This document contains no calculations or measurements, only machine-learned estimates of what each named method would give. Some random noise has been added.

Within surrogate HSE06, the pair stabilization energy (energy saved by combining two neutral defects into a neutral complex) for Y on a host lattice site next to a single Hf interstitial in C (Fd-3m) comes to about 6.40 eV.
System: the 1NN complex of one Ta atom in an interstitial position with substitutional B on the Ca site in CaF2; functional: surrogate HSE06; defect binding energy (pair and separate parts all uncharged, positive means bound): about 2.1 eV.
With the surrogate HSE06 functional, the pair binding strength (energy by which the neutral pair lies below its separate neutral constituents) for a pair of adjacent defects in wurtzite GaN comprising one Br atom in place of a host N atom and the Re_Ga substitutional defect works out to about 0.8 eV.
With exchange and correlation described by surrogate HSE06, the complex binding energy (sum of the two neutral formation energies minus that of the neutral pair) for CaF2 with the Se_F substitutional defect sitting right next to the Hf-on-Ca substitution is 5.3 eV.
Based on surrogate HSE06, the binding energy (cost of moving the two defects far apart, all species neutral) for the Pt interstitial and Sb substituting for As in adjacent positions in the InGaAs2 (P-4m2) lattice is estimated at 0.36 eV.
System: Ga at a site normally held by Zn immediately neighbouring an empty Te lattice site in ZnTe; functional: surrogate HSE06; pair binding energy (neutral charge states, negative if unbound): 0.8 eV.
For the binding energy (cost of moving the two defects far apart, all species neutral) of an extra Ru atom between lattice sites with one Mn atom in place of a host Ti atom as its nearest neighbour in SrTiO3 (I4/mcm), surrogate HSE06 yields 3.03 eV.
Note that the surrogate HSE06 defect-pair binding energy for one H atom in an interstitial position adjacent to the Na interstitial in Al2O3 (R-3c) (remark: all defects neutral) is 0.84 eV.
Surrogate HSE06 puts the pair binding strength (energy by which the neutral pair lies below its separate neutral constituents) for LaAlO3 with an interstitial Au atom sitting right next to substitutional Br on the O site at 2.4 eV.
We report the surrogate HSE06 defect-pair binding energy for the first-neighbour pair formed by the Zn interstitial and substitutional Na on the B site in zinc-blende BAs (remark: all defects neutral) as 4.42 eV.
Turning to a complex of an extra Sc atom on the monolayer and a single Au adatom at nearest-neighbour separation in monolayer MoSe2, the surrogate HSE06 pair binding strength (energy by which the neutral pair lies below its separate neutral constituents) amounts to 3.6 eV.
Surrogate HSE06 association energy (energy released on pairing, with all species neutral) for an extra B atom between lattice sites as a nearest neighbour of the Co interstitial in SiC (F-43m): 2.1 eV.
